The (021) surface plane of monoclinic HfTiO4 [P2/c, No. 13] was studied in ML-r²SCAN, where its surface energy equals 1.35 J m-2.